1. BaSrPdPt(110) surface (Cmmm): ML-r2SCAN+rVV10 work function 2.12 eV
2. Y<sub>6</sub>MgAl<sub>12</sub> (P4/mmm): ML-r²SCAN incompressibility 72 GPa